# A fitted model's guesses (not simulated directly)

## ClHLi2O in Pnma, chlorine self-interstitial
ML-HSE06 results
remark: further charges may be stable
transition level above valence band (0/-1): 2.43 eV

## Al2Sn(BO3)2F2 in I41/amd, S on F's site
ML-HSE06 results
remark: further charges may be stable
transition level above valence band (0/-1): 2.29 eV

## ZnAs2 in P21/c, O on As's site
ML-r²SCAN with HSE06 band edges results
remark: further charges may be stable
transition level above valence band (0/-1): 0.35 eV

## MgTa2Ir3Sb3 in Cc, C on Sb's site
ML-DD-RSH-CAM results
remark: further charges may be stable
transition level above valence band (0/-1): 0.55 eV